Machine-learning estimates, not calculations

Al(111)–OsO<sub>2</sub>(101) interface by ML-predicted r2SCAN+rVV10 (remark: this method has passed no lab check, and failed one on pairs that react) → work of interfacial separation per unit area 3.26 J/m2
monoclinic MoO<sub>2</sub>(010) on a hexagonal TaSi<sub>2</sub>(0001) substrate by ML-predicted r2SCAN+rVV10 → interface separation energy 2.18 J/m2
cubic RbI(100) on a cubic CuCl(110) substrate by ML-predicted r2SCAN+rVV10 → interface separation energy 0.19 J/m2
trigonal Nd<sub>2</sub>O<sub>2</sub>S(0001) on a rhombohedral Tl<sub>2</sub>O(0001) substrate by ML-predicted r2SCAN+rVV10 → interface separation energy 0.47 J/m2
P63/mmc MnSb(10-10) on P6/mmm HfB2(0001) by ML-predicted r2SCAN+rVV10 → interface separation energy 2.96 J/m2
cubic VN(100) on a tetragonal TiAlN<sub>2</sub>(001) [rock salt (100)] substrate by ML-predicted r2SCAN+rVV10 → interface separation energy 3.84 J/m2
tetragonal MnPd(101) on a TiAl3-type NbGa<sub>3</sub>(112) substrate by ML-predicted r2SCAN+rVV10 → interface separation energy 2.97 J/m2
monoclinic MoO<sub>2</sub>(010) on a hexagonal NbSi<sub>2</sub>(0001) substrate by ML-predicted r2SCAN+rVV10 → interface separation energy 2.15 J/m2
MAX-phase Zr<sub>2</sub>InN(0001) on a calcium ferrite-type SrIn<sub>2</sub>O<sub>4</sub>(001) substrate by ML-predicted r2SCAN+rVV10 (remark: this method failed a lab check: work of separation) → interface separation energy 3.81 J/m2
P4/mmm FeNi(101) on P3121 AlPO4(0001) by ML-predicted r2SCAN+rVV10 (remark: this method failed a lab check: work of separation) → interface separation energy 1.7 J/m2
Ir(001)–MgTiO<sub>3</sub>(10−14) interface by ML-predicted r2SCAN+rVV10 (remark: this method failed a lab check: a work of adhesion's change between two substrates) → work of interfacial separation per unit area 1.3 J/m2
cubic LuMg(110) on a M-LiTa<sub>3</sub>O<sub>8</sub>(110) substrate by ML-predicted r2SCAN+rVV10 (remark: this method failed a lab check: work of separation) → interface separation energy 2.42 J/m2
orthorhombic Ag<sub>2</sub>O<sub>3</sub>(010) on an orthorhombic ZnGeN<sub>2</sub>(010) substrate by ML-predicted r2SCAN+rVV10 → interface separation energy 2.43 J/m2
monoclinic LaTaO<sub>4</sub>(100) on an orthorhombic Ag<sub>2</sub>SO<sub>4</sub>(011) substrate by ML-predicted r2SCAN+rVV10 → interface separation energy 1.18 J/m2
Ag(111)–YSi(111) interface by ML-predicted r2SCAN+rVV10 (remark: this method has passed no lab check, and failed one on pairs that react) → work of interfacial separation per unit area 1.73 J/m2
P42/mnm SnO2(110) on Pnma SrZnO2(101) by ML-predicted r2SCAN+rVV10 → interface separation energy 1.13 J/m2